{"compound": "rhombohedral Ga₃Pd₄Sc", "space_group": "R3̄m", "system": "paired Sc-on-Pd and Pd-on-Sc antisites, charge: 0", "method": "ML-DFT-r2SCAN", "E_f (close antisite pair) [eV]": 1.3}
{"compound": "ScRhIrPt2", "space_group": "I-4m2", "system": "Ir and Rh on each other's sites, charge: 0", "method": "ML-DFT-r2SCAN", "E_f (close antisite pair) [eV]": -0.2}
{"compound": "monoclinic Ga₂Te₅", "space_group": "C2/m", "system": "paired Ga-on-Te and Te-on-Ga antisites, charge: 0", "method": "ML-r2SCAN+rVV10", "E_f (close antisite pair) [eV]": 1.9}
{"compound": "orthorhombic BaIrSr₃", "space_group": "Cmc2₁", "system": "paired Ir-on-Ba and Ba-on-Ir antisites, charge: 0", "method": "ML-DFT-r2SCAN", "E_f (close antisite pair) [eV]": 3.6}
{"compound": "tetragonal AgLaPd₂Si₂", "space_group": "P4mm", "system": "paired Pd-on-Si and Si-on-Pd antisites, charge: 0", "method": "ML-DFT-r2SCAN", "E_f (close antisite pair) [eV]": 0.9}
{"compound": "tetragonal O₂PaY₂", "space_group": "I4/mmm", "system": "paired Pa-on-Y and Y-on-Pa antisites, charge: 0", "method": "ML-DFT-r2SCAN", "E_f (close antisite pair) [eV]": 0.9}
{"compound": "hexagonal CsNdTe₂", "space_group": "P6₃/mmc", "system": "paired Cs-on-Te and Te-on-Cs antisites, charge: 0", "method": "ML-DFT-r2SCAN", "E_f (close antisite pair) [eV]": 4.9}
{"compound": "LuVS4", "space_group": "I41/a", "system": "Lu and V on each other's sites, charge: 0", "method": "ML-DFT-r2SCAN", "E_f (close antisite pair) [eV]": 2.7}
{"compound": "Bi3AsSe2", "space_group": "C2/c", "system": "Bi and As on each other's sites, charge: 0", "method": "ML-r2SCAN+rVV10", "E_f (close antisite pair) [eV]": -0.1}
{"compound": "monoclinic Ga₂LaP₃", "space_group": "Cc", "system": "paired La-on-Ga and Ga-on-La antisites, charge: 0", "method": "ML-DFT-r2SCAN", "E_f (close antisite pair) [eV]": 3.0}
{"compound": "monoclinic Bi₂O₆Te", "space_group": "Pc", "system": "paired Bi-on-Te and Te-on-Bi antisites, charge: 0", "method": "ML-DFT-r2SCAN", "E_f (close antisite pair) [eV]": 2.4}
{"compound": "tetragonal Ba₂Si", "space_group": "I4/mcm", "system": "paired Si-on-Ba and Ba-on-Si antisites, charge: 0", "method": "ML-DFT-r2SCAN", "E_f (close antisite pair) [eV]": 3.5}
{"compound": "tetragonal Ge₂O₇Y₂", "space_group": "P4₁2₁2", "system": "paired Ge-on-Y and Y-on-Ge antisites, charge: 0", "method": "ML-DFT-r2SCAN", "E_f (close antisite pair) [eV]": 3.6}
{"compound": "tetragonal Cu₂HgSiTe₄", "space_group": "I4̄2m", "system": "paired Cu-on-Hg and Hg-on-Cu antisites, charge: 0", "method": "ML-r2SCAN+rVV10", "E_f (close antisite pair) [eV]": 0.3}
{"compound": "cubic C₃NTi₄", "space_group": "Pm3̄m", "system": "paired C-on-N and N-on-C antisites, charge: 0", "method": "ML-DFT-r2SCAN", "E_f (close antisite pair) [eV]": 0.0}
{"compound": "rhombohedral C₂LiLuO₆", "space_group": "R3̄", "system": "paired Lu-on-C and C-on-Lu antisites, charge: 0", "method": "ML-DFT-r2SCAN", "E_f (close antisite pair) [eV]": 4.6}
{"compound": "cubic NaPbPd₂", "space_group": "Fm3̄m", "system": "paired Na-on-Pb and Pb-on-Na antisites, charge: 0", "method": "ML-DFT-r2SCAN", "E_f (close antisite pair) [eV]": 0.5}
{"compound": "cubic InNi₃S₂Sn", "space_group": "P2₁3", "system": "paired Sn-on-Ni and Ni-on-Sn antisites, charge: 0", "method": "ML-DFT-r2SCAN", "E_f (close antisite pair) [eV]": 2.5}
{"compound": "monoclinic CuPd₄Sb", "space_group": "C2/m", "system": "paired Cu-on-Pd and Pd-on-Cu antisites, charge: 0", "method": "ML-DFT-r2SCAN", "E_f (close antisite pair) [eV]": 0.2}
{"compound": "orthorhombic PSbSe₃", "space_group": "Pnma", "system": "paired P-on-Sb and Sb-on-P antisites, charge: 0", "method": "ML-r2SCAN+rVV10", "E_f (close antisite pair) [eV]": 0.5}
{"compound": "tetragonal CLa₅Te₄", "space_group": "I4/m", "system": "paired La-on-C and C-on-La antisites, charge: 0", "method": "ML-DFT-r2SCAN", "E_f (close antisite pair) [eV]": 5.0}
{"compound": "NiCo3S6", "space_group": "P-31m", "system": "Ni and Co on each other's sites, charge: 0", "method": "ML-DFT-r2SCAN", "E_f (close antisite pair) [eV]": 0.2}
{"compound": "orthorhombic CeLa₅N₈Ta", "space_group": "Immm", "system": "paired Ta-on-La and La-on-Ta antisites, charge: 0", "method": "ML-DFT-r2SCAN", "E_f (close antisite pair) [eV]": 2.4}
{"compound": "Zr3TiAu4", "space_group": "P4mm", "system": "Au and Ti on each other's sites, charge: 0", "method": "ML-DFT-r2SCAN", "E_f (close antisite pair) [eV]": 1.5}